- Ba3(PO4)2 (R-3m), Cl on O's site, in the growth that favours it most: ML-r2SCAN with HSE06 band edges (remark: further charges may be stable) formation energy (EF = Eg/2) 2.70 eV
- ScMgCuSe3 (Cmcm), Cu self-interstitial, at the chemical potential limit most favorable to the defect: ML-r2SCAN+rVV10 with HSE06 band edges (remark: further charges may be stable) formation energy (EF = Eg/2) 0.88 eV
- Al2Hg3P4 (C2/c), Ag atom occupying a Hg lattice site, at the chemical potential limit most favorable to the defect: ML-r2SCAN+rVV10 with HSE06 band edges (remark: further charges may be stable) formation energy (EF = Eg/2) 0.38 eV
- V2O9Se2 (P2_1/c), Ir interstitial defect, at the chemical potential limit most favorable to the defect: ML-r2SCAN+rVV10 with HSE06 band edges (remark: further charges may be stable) formation energy (EF = Eg/2) 1.65 eV
- Bi2DyO4I (P4/mmm), P atom occupying a Bi lattice site, at the chemical potential limit most favorable to the defect: ML-r2SCAN with HSE06 band edges (remark: further charges may be stable) formation energy (EF = Eg/2) 2.35 eV
- SmZn3P3 (P63/mmc), Ti on Zn's site: an ML model of the study of a defect (r2SCAN, against HSE06's band edges) (remark: further charges may be stable) formation energy of the defect with the Fermi level at mid-gap, under growth conditions that favour it 1.22 eV
- scheelite MoRaO4, F atom occupying an O lattice site: an ML model of the study of a defect (r2SCAN, against HSE06's band edges) (remark: further charges may be stable) formation energy of the defect with the Fermi level at mid-gap, under growth conditions that favour it 0.41 eV
- GaYBaS4 (P2_1/m), La atom occupying a Ba lattice site, at the chemical potential limit most favorable to the defect: ML-r2SCAN with HSE06 band edges (remark: further charges may be stable) formation energy (EF = Eg/2) 0.07 eV
- Fe4MgBaO7 (Cc), O vacancy, at the chemical potential limit most favorable to the defect: ML-r2SCAN with HSE06 band edges (remark: further charges may be stable) formation energy (EF = Eg/2) 1.50 eV
- BaGe2As2 (P4_2mc), F atom occupying an As lattice site, at the chemical potential limit most favorable to the defect: ML-r2SCAN+rVV10 with HSE06 band edges (remark: further charges may be stable) formation energy (EF = Eg/2) 1.64 eV
- As2Se3 (C2/m), N on As's site, in the growth that favours it most: ML-r2SCAN+rVV10 with HSE06 band edges (remark: further charges may be stable) formation energy (EF = Eg/2) 2.17 eV
- Pt2SrS3 (P4_12_12), Sm atom occupying a Sr lattice site, at the chemical potential limit most favorable to the defect: ML-r2SCAN with HSE06 band edges (remark: further charges may be stable) formation energy (EF = Eg/2) 1.24 eV
- SnCdAg2S4 (Pc), Ag vacancy, at the chemical potential limit most favorable to the defect: ML-r2SCAN+rVV10 with HSE06 band edges (remark: further charges may be stable) formation energy (EF = Eg/2) 0.63 eV
- RuGe (P2_13), H interstitial defect, at the chemical potential limit most favorable to the defect: ML-r2SCAN with HSE06 band edges (remark: further charges may be stable) formation energy (EF = Eg/2) 1.36 eV
- MgO, Mg vacancy, at the chemical potential limit most favorable to the defect: ML-r2SCAN with HSE06 band edges (remark: further charges may be stable) formation energy (EF = Eg/2) 0.29 eV
- PdZnF6 (R-3), Se atom occupying a F lattice site, at the chemical potential limit most favorable to the defect: ML-r2SCAN with HSE06 band edges (remark: further charges may be stable) formation energy (EF = Eg/2) 4.69 eV
- PbO (Pbcm), Pm on Pb's site, in the growth that favours it most: ML-r2SCAN+rVV10 with HSE06 band edges (remark: further charges may be stable) formation energy (EF = Eg/2) 0.73 eV
- MgSiAsP (Cc), antisite Si on the Mg sublattice, at the chemical potential limit most favorable to the defect: ML-r2SCAN with HSE06 band edges (remark: further charges may be stable) formation energy (EF = Eg/2) 1.28 eV
- RhIn7Ca4O16 (Pm), Tb atom occupying an In lattice site: an ML model of the study of a defect (r2SCAN, against HSE06's band edges, with one trapped carrier's self-interaction removed) (remark: further charges may be stable) formation energy of the defect with the Fermi level at mid-gap, under growth conditions that favour it 0.23 eV
- Be4MgSe5 (P-1), Li atom occupying a Be lattice site: an ML model of the study of a defect (r2SCAN+rVV10, against HSE06's band edges, with one trapped carrier's self-interaction removed) (remark: further charges may be stable) formation energy of the defect with the Fermi level at mid-gap, under growth conditions that favour it -0.33 eV
- GaBaF5 (Cmce), interstitial Ga, in the growth that favours it most: ML-r2SCAN with HSE06 band edges (remark: further charges may be stable) formation energy (EF = Eg/2) 0.68 eV
- Ta4Pt5Sn4Ge (I-4), Sn vacancy, in the growth that favours it most: ML-r2SCAN with HSE06 band edges (remark: further charges may be stable) formation energy (EF = Eg/2) 3.96 eV
- OsBa2N4 (P2_1/m), Os vacancy, at the chemical potential limit most favorable to the defect: ML-r2SCAN with HSE06 band edges (remark: further charges may be stable) formation energy (EF = Eg/2) 2.56 eV
- Sc2TeI4 (C2/m), H interstitial defect: an ML model of the study of a defect (r2SCAN+rVV10, against HSE06's band edges) (remark: further charges may be stable) formation energy of the defect with the Fermi level at mid-gap, under growth conditions that favour it 1.59 eV